Estimates for ideal, clean interfaces

surrogate r²SCAN+rVV10 gives the Nb3S4(11-20) (P6_3/m)/TaAs(001) (I4_1md) interface an ideal work of separation of 2.5 J/m^2. surrogate r²SCAN+rVV10 predicts that the PtTe2(0001) (P-3m1)/AlTi4N3(0001) (P6_3/mmc) interface has an ideal work of separation of 2.5 J/m^2. surrogate r²SCAN+rVV10 predicts that the WSi2(101) (I4/mmm)/BaMoO3(110) (Pm-3m) interface has an ideal work of separation of 1.8 J/m^2. surrogate r²SCAN+rVV10 gives Pm-3m ScAl3(111) on Pm-3m CsCl(110) (remark: this method failed a lab check: work of separation) an ideal work of separation of 0.4 J/m^2. surrogate r²SCAN+rVV10 gives the Pd20Te7(01-12) (R-3)/TbMg(100) (Pm-3m) interface an ideal work of separation of 3.4 J/m^2. surrogate r²SCAN+rVV10 gives the Fe(110) (Im-3m)/ScAlN2(010) (Pmc2_1) [wurtzite (10-10)] interface (remark: this method failed a lab check: work of separation) an ideal work of separation of 2.1 J/m^2. surrogate r²SCAN+rVV10 gives the Mg2Sn(111) (Fm-3m)/CsN3(110) (I4/mcm) interface an ideal work of separation of 0.3 J/m^2. surrogate r²SCAN+rVV10 gives Pm-3m LaCd(110) on P4/nmm TmOI(001) (remark: this method failed a lab check: work of separation) an ideal work of separation of 0.9 J/m^2. surrogate r²SCAN+rVV10 predicts that the CrB4(001) (Pnnm)/K3Sb(0001) (P6_3/mmc) interface (remark: this method failed a lab check: work of separation) has an ideal work of separation of 0.8 J/m^2. surrogate r²SCAN+rVV10 gives the Co(10-10) (P6_3/mmc)/Ru(0001) (P6_3/mmc) interface an ideal work of separation of 4.4 J/m^2. surrogate r²SCAN+rVV10 gives Pm-3m TmTl(110) on I-42d AgAlTe2(110) (remark: this method failed a lab check: work of separation) an ideal work of separation of 1.2 J/m^2. surrogate r²SCAN+rVV10 gives Pm-3m YPd3(100) on P63/mmc LaSeF(10-10) (remark: this method failed a lab check: work of separation) an ideal work of separation of 1.1 J/m^2. surrogate r²SCAN+rVV10 predicts that the Sb2Se3(100) (Pnma)/KH(100) (Fm-3m) interface has an ideal work of separation of 0.2 J/m^2. surrogate r²SCAN+rVV10 predicts that the Ir4Si5(100) (P2_1/m)/Sc3InN(111) (Pm-3m) interface has an ideal work of separation of 3.3 J/m^2. surrogate r²SCAN+rVV10 predicts that the Au(111) (Fm-3m)/ZrNi3(10-11) (P6_3/mmc) interface has an ideal work of separation of 3.4 J/m^2. surrogate r²SCAN+rVV10 gives the Hf3Ge2(100) (P4/mbm)/YSi2(10-11) (P6/mmm) interface an ideal work of separation of 2.6 J/m^2.